| Formula | Space group | Case | Method | Remark | Result |
|---|---|---|---|---|---|
| orthorhombic TiV4Mo3O18 | Aea2 | - | ML-r²SCAN | - | shear modulus G 96 GPa |
| tetragonal MgSiN2 | I-42d | lithium on the magnesium site (LiMg) | ML-r2SCAN with HSE06 band edges | further charges may be stable | acceptor level (1-/0) above E_v 1.2 eV |
| F-43m AlSb(110) on P4/nmm SrHBr(001) | - | - | ML-r2SCAN+rVV10 with HSE06 band edges | - | valence band offset of AlSb with respect to SrHBr 1.9 eV |
| tetragonal Pt4Ge | P4/m | - | ML-GGA-PBEsol | - | shear modulus G 49 GPa |
| SrHfO3/LaScO3 on SrTiO3(001) | - | - | an ML model of a dielectric-dependent hybrid + spin-orbit coupling | this method failed a lab check | valence band offset of SrHfO3 with respect to LaScO3 -0.5 eV |
| tetragonal CdSnP2 | I-42d | antisite phosphorus on the cadmium sublattice (PCd), at the allowed chemical potentials that minimize its formation energy | ML-r2SCAN+rVV10 with HSE06 band edges | further charges may be stable | defect formation energy with E_F halfway between the VBM and CBM 1.9 eV |
| amorphous Sn13.2Zn12.1Ge8.9Mg4.7O61.1 | - | - | ML-r2SCAN+rVV10 | a learned potential made the glass | Young's modulus 105 GPa |
| trigonal Mg2In2Se4S | P-3m1 | - | ML-r2SCAN+rVV10 | without LO-TO splitting | ω_max(Γ) 330 cm-1 |
| orthorhombic SrLu2S4(1 0 0) slab | Cmcm | from the bulk band edges | ML-HSE | - | ionization potential (IP) 5.9 eV |
| Ce2CdSb4 | P-4m2 | (001) surface | ML-r2SCAN+rVV10 | - | work function 4.6 eV |
| Nb2RuP2 | P4/mnc | P migration by the vacancy mechanism, path: the easiest | ML-r2SCAN on a learned potential's paths | - | E_mig 1.6 eV |
| cubic Ca3GeS | Pm-3m | interstitial calcium (Ca_i) diffusion, ion charge: 2, path: the easiest | ML-r2SCAN on a learned potential's paths | - | E_mig 0.2 eV |
| triclinic In2Te8As7W3Au | P-1 | - | ML-r²SCAN | - | compression modulus 28 GPa |
| amorphous Ge20.9Nb8.1W2.2O68.8 | - | - | ML-r2SCAN with HSE06's shift | a learned potential made the glass; this method failed a lab check | predicted Tauc band gap 4.6 eV |
| tetragonal NbRuO4 | I4_1md | - | ML-r2SCAN+U | - | shear modulus G 97 GPa |
| tetragonal FGe2 | I4/mcm | fluorine vacancy hopping, path: the easiest | ML-r2SCAN on a learned potential's paths | - | E_mig 0.5 eV |